amorphous La40Si31Hf29 oxide; ML-DFT-r2SCAN (remark: a learned potential made the glass); εs: 16.0
antimony(0001) in contact with rock salt-type potassium bromide (001); ML-r2SCAN+rVV10 with HSE06 band edges; φBn: 3.12 eV
Ga₄Si₅ in P2₁/m, No. 11, (0 0 1) surface plane; ML-r2SCAN+rVV10; γ_surf: 0.99 J/m2
Ag₂Fe₂O₅Zr in P6₃/mmc, No. 194; ML-r2SCAN+U; plasma energy ħω_p: 1.46 eV
F₈K₂Mn₃ in C2/m, No. 12; ML-r2SCAN+U+rVV10; average electron effective mass: 0.57 m0
MgMn2O4 in I41/amd, Mg and Mn on each other's sites, charge: 0; ML-r2SCAN+U; close anti-site pair energy: 0.71 eV
Ca₄NiO₃₀Ta₁₀ in C2, No. 5; ML-r2SCAN+U; average electron effective mass: 2.9 m0
single-layer hafnium disulfide on a ruthenium(101̄0) electrode; ML-r2SCAN+rVV10 with HSE06 band edges (remark: this method failed a lab check); φBn: 0.56 eV